# Surrogate-model predictions for possibly hypothetical materials (not first-principles results)

Formula  Space group  System  Functional  Result
GdIr₄(112) surface  Imma, #74  -  ML-DFT-r2SCAN  electron work function 4.48 eV
Bi2SeO2  Immm  Bi migration by the interstitial mechanism, charge: 3, path: the easiest  ML-HSE06 on a learned potential's paths  diffusion barrier 0.57 eV